Estimated by a model fitted to DFT

Cmcm TaB(010) with an I4₁/amd Sn(100) overlayer
functional: estimated r2SCAN+rVV10
work of separation: 3.4 J/m²

Fm-3m Pd(100) with a Pm-3n Nb₃Au(100) overlayer
functional: estimated r2SCAN+rVV10
work of separation: 4.9 J/m²

Im-3m Cr(110) with a Pm-3n Nb₃Sn(100) overlayer
functional: estimated r2SCAN+rVV10
work of separation: 3.4 J/m²

Fm-3m ScB₁₂(111) with a P6₃/mmc Ru(0001) overlayer
functional: estimated r2SCAN+rVV10
work of separation: 5.8 J/m²

Fm-3m NbC(100) with an I4/mmm TiAl₃(001) overlayer
functional: estimated r2SCAN+rVV10
work of separation: 2.7 J/m²

R-3m B(11-20) on P3121 Te(10-10)
functional: estimated r2SCAN+rVV10
work of separation: 1.8 J/m²

Imma Zn₂SnO₄(010) [spinel (110)] with a Fm-3m LaS(100) overlayer
functional: estimated r2SCAN+rVV10
remark: this method failed a lab check: work of separation
work of separation: 3.4 J/m²

P6₃/mmc LiO(11-20) with a P-42₁c Pd₄S(110) overlayer
functional: estimated r2SCAN+rVV10
remark: this method failed a lab check: work of separation
work of separation: 1.8 J/m²

I4/mmm Rb₂HgO₂(001) with a P-6m2 WC(10-10) overlayer
functional: estimated r2SCAN+rVV10
remark: this method failed a lab check: work of separation
work of separation: 0.4 J/m²

Pm-3m LaAlO₃(100) with a P4/nmm WO₃(001) overlayer
functional: estimated r2SCAN+rVV10
work of separation: 1.3 J/m²

R-3m TlBiS₂(0001) with a P6₃/mmc Nb₂AlC(0001) overlayer
functional: estimated r2SCAN+rVV10
remark: this method failed a lab check: work of separation
work of separation: 1.1 J/m²

Pnnm PtO₂(100) with a F-43m AlP(110) overlayer
functional: estimated r2SCAN+rVV10
work of separation: 2.8 J/m²

P4/mmm PdHg(110) with a Pm-3m HoTl(110) overlayer
functional: estimated r2SCAN+rVV10
work of separation: 2.2 J/m²

R-3m B(01-12) with an I4/mmm HfH₂(112) overlayer
functional: estimated r2SCAN+rVV10
remark: this method failed a lab check: work of separation
work of separation: 3.2 J/m²

Pnma IrSi(101) on P41212 SiO2(101)
functional: estimated r2SCAN+rVV10
remark: this method failed a lab check: work of separation
work of separation: 2.4 J/m²

P-42₁m BaSe₃(101) with a P2₁/c Ba₂Bi₂O₅(10-1) overlayer
functional: estimated r2SCAN+rVV10
work of separation: 0.6 J/m²

R-3m CuRhO₂(11-20) with a Pnma LaYO₃(100) overlayer
functional: estimated r2SCAN+rVV10
work of separation: 1.8 J/m²

Fd-3m ZrW₂(100) with a Fm-3m LaH₂(110) overlayer
functional: estimated r2SCAN+rVV10
work of separation: 2.2 J/m²

Pm-3m TmIn₃(100) with a Pnma IrSi(101) overlayer
functional: estimated r2SCAN+rVV10
work of separation: 2.6 J/m²

P6₃/mmc Be(0001) with a Fm-3m PtIn₂(111) overlayer
functional: estimated r2SCAN+rVV10
work of separation: 1.7 J/m²

I4/mcm CuAl2(101) on P-6m2 TaN(10-11)
functional: estimated r2SCAN+rVV10
work of separation: 3.2 J/m²

P4/mmm CuAu(101) with a P-31m Ta₂N(11-2-1) overlayer
functional: estimated r2SCAN+rVV10
work of separation: 3.2 J/m²

P6/mmm NbAu₂(10-10) with a Fd-3m ScNi₂(110) overlayer
functional: estimated r2SCAN+rVV10
work of separation: 4.4 J/m²

Pnma TiB(001) with an I4/mmm NbPd₃(001) overlayer
functional: estimated r2SCAN+rVV10
work of separation: 4.6 J/m²